Estimated by a model fitted to DFT

{"compound": "IrGe4(0001) [P3_121]/Sr2Ge(100) [Pnma]", "method": "surrogate r²SCAN+rVV10", "remark": "this method failed a lab check: work of separation", "work of separation [J/m2]": 1.77}
{"compound": "TaRu(101) [P4/mmm]/W2C(111) [Pbcn]", "method": "surrogate r²SCAN+rVV10", "work of separation [J/m2]": 4.55}
{"compound": "ZnTe(111)B [F-43m]/MgTiO3(0001) [R-3]", "method": "surrogate r²SCAN+rVV10", "work of separation [J/m2]": 0.85}
{"compound": "LaH2(111) [Fm-3m]/ZrPtGe(101) [Pnma]", "method": "surrogate r²SCAN+rVV10", "work of separation [J/m2]": 2.16}
{"compound": "P4/mmm FePt(101) on Pn-3m Cu2O(110)", "method": "surrogate r²SCAN+rVV10", "remark": "this method failed a lab check: work of separation", "work of separation [J/m2]": 2.12}
{"compound": "Ta6S(001) [C2/c]/WC(10-11) [P-6m2]", "method": "surrogate r²SCAN+rVV10", "work of separation [J/m2]": 4.69}
{"compound": "V3Sb(110) [Pm-3n]/NaInSe2(10-14) [R-3m]", "method": "surrogate r²SCAN+rVV10", "remark": "this method failed a lab check: work of separation", "work of separation [J/m2]": 2.72}
{"compound": "YAg(100) [Pm-3m]/IrO2(101) [P4_2/mnm]", "method": "surrogate r²SCAN+rVV10", "work of separation [J/m2]": 6.21}
{"compound": "V2AlC(0001) [P6_3/mmc]/CaSb2O6(11-20) [P-31m]", "method": "surrogate r²SCAN+rVV10", "remark": "this method failed a lab check: work of separation", "work of separation [J/m2]": 4.81}
{"compound": "AgBr(100) [Fm-3m]/CuCl(110) [F-43m]", "method": "surrogate r²SCAN+rVV10", "work of separation [J/m2]": 0.3}
{"compound": "P63/mcm Zr5Al3C(10-10) on I-42m Cu2ZnGeSe4(001)", "method": "surrogate r²SCAN+rVV10", "remark": "this method failed a lab check: work of separation", "work of separation [J/m2]": 2.1}
{"compound": "Ar(111) [Fm-3m]/Ca3VN3(010) [Cmcm]", "method": "surrogate r²SCAN+rVV10", "work of separation [J/m2]": 0.16}
{"compound": "Ca(100) [Fm-3m]/Ba2MgWO6(100) [Fm-3m]", "method": "surrogate r²SCAN+rVV10", "remark": "this method failed a lab check: work of separation", "work of separation [J/m2]": 2.48}
{"compound": "Tl(0001) on YF3(001) (β-YF3 structure)", "method": "surrogate r²SCAN+rVV10", "remark": "this method failed a lab check: a work of adhesion's change between two substrates", "work of separation [J/m2]": 0.42}
{"compound": "Nb3Au(110) [Pm-3n]/CdCN2(01-12) [R-3m]", "method": "surrogate r²SCAN+rVV10", "remark": "this method failed a lab check: work of separation", "work of separation [J/m2]": 2.47}
{"compound": "Be(0001) on top of corundum-structured Al2O3(01−12)", "method": "surrogate r²SCAN+rVV10", "remark": "this method failed a lab check: a work of adhesion's change between two substrates", "work of separation [J/m2]": 1.19}
{"compound": "Cmcm SrSn(010) on I4/mmm TiGa3(101)", "method": "surrogate r²SCAN+rVV10", "work of separation [J/m2]": 1.24}
{"compound": "CoGe(110) [C2/m]/ZrSi2(021) [Cmcm]", "method": "surrogate r²SCAN+rVV10", "work of separation [J/m2]": 3.64}
{"compound": "P6/mmm YbSi2(11-21) on I4/mmm HfH2(101)", "method": "surrogate r²SCAN+rVV10", "work of separation [J/m2]": 1.93}
{"compound": "Pm-3m PdCu3(100) on Pm-3m Pd3Sn(100)", "method": "surrogate r²SCAN+rVV10", "work of separation [J/m2]": 3.67}
{"compound": "Pt3Sn(111) on top of B-ended TaB2(0001)", "method": "surrogate r²SCAN+rVV10", "remark": "this method has passed no lab check, and failed one on pairs that react", "work of separation [J/m2]": 2.67}
{"compound": "BaAg5(10-10) [P6/mmm]/Mo2C(101) [Pbcn]", "method": "surrogate r²SCAN+rVV10", "work of separation [J/m2]": 2.52}
{"compound": "Cmc21 Bi2SiO5(100) on Fm-3m Na2O(110)", "method": "surrogate r²SCAN+rVV10", "work of separation [J/m2]": 1.68}
{"compound": "Ca3BN3(110) [P4/mmm]/Ge2ON2(110) [Cmc2_1]", "method": "surrogate r²SCAN+rVV10", "work of separation [J/m2]": 2.03}
{"compound": "PtGe(101) [Pnma]/CuInSe2(110) [I-42d]", "method": "surrogate r²SCAN+rVV10", "remark": "this method failed a lab check: work of separation", "work of separation [J/m2]": 1.18}
{"compound": "Pt2Ge(10-10) [P-62m]/Co(100) [Fm-3m]", "method": "surrogate r²SCAN+rVV10", "work of separation [J/m2]": 4.1}
{"compound": "Al(100) [Fm-3m]/LaCuO2(01-12) [R-3m]", "method": "surrogate r²SCAN+rVV10", "remark": "this method failed a lab check: work of separation", "work of separation [J/m2]": 1.2}
{"compound": "Pt3Ge(101) [I4/mcm]/HoRh(110) [Pm-3m]", "method": "surrogate r²SCAN+rVV10", "work of separation [J/m2]": 3.44}
{"compound": "Pm-3m SrHg(111) on Pm-3m SrTiO3(110)", "method": "surrogate r²SCAN+rVV10", "remark": "this method failed a lab check: work of separation", "work of separation [J/m2]": 1}
{"compound": "C2/m Ta2Te3(20-1) on Immm Ti3B4(001)", "method": "surrogate r²SCAN+rVV10", "work of separation [J/m2]": 1.41}
{"compound": "Y2BiO2(001) [I4/mmm]/TaP(103) [I4_1md]", "method": "surrogate r²SCAN+rVV10", "work of separation [J/m2]": 2.56}
{"compound": "Cu(111) [Fm-3m]/MoO2(101) [P4_2/mnm]", "method": "surrogate r²SCAN+rVV10", "work of separation [J/m2]": 1.7}